## SrZnOSe in Pnn2
ML-r2SCAN with spin–orbit coupling results
spin-orbit-induced spin splitting in the conduction band: 0.0 meV

## Sr3Al2N4 in Pm-3m
ML-r2SCAN with spin–orbit coupling results
spin-orbit-induced spin splitting in the conduction band: 0.0 meV

## LiLaTeS in R3m
ML-r2SCAN with spin–orbit coupling results
spin-orbit-induced spin splitting in the conduction band: 0.1 meV

## Ba2ZnScF9 in Pnma
ML-r2SCAN with spin–orbit coupling results
spin-orbit-induced spin splitting in the conduction band: 0.0 meV

## C20H24ClNO3 in P1
ML-r2SCAN with spin–orbit coupling results
spin-orbit-induced spin splitting in the conduction band: 0.0 meV

## Na2LuIO6 in Fm-3m
ML-r2SCAN with spin–orbit coupling results
spin-orbit-induced spin splitting in the conduction band: 0.0 meV

## La2Te5O13 in P-1
ML-r2SCAN with spin–orbit coupling results
spin-orbit-induced spin splitting in the conduction band: 0.0 meV

## CuBOS in I212121
ML-r2SCAN with spin–orbit coupling results
spin-orbit-induced spin splitting in the conduction band: 0.0 meV

## Rb12La3Y8ScSe24 in P1
ML-r2SCAN with spin–orbit coupling results
spin-orbit-induced spin splitting in the conduction band: 0.0 meV

## NH4CaCl3 in Pmc21
ML-r2SCAN with spin–orbit coupling results
spin-orbit-induced spin splitting in the conduction band: 0.0 meV

## KBa3Al5SiO12Te in P2
ML-r2SCAN with spin–orbit coupling results
spin-orbit-induced spin splitting in the conduction band: 0.0 meV

## CeAs2O6F2 in P-3m1
ML-r2SCAN with spin–orbit coupling results
spin-orbit-induced spin splitting in the conduction band: 0.0 meV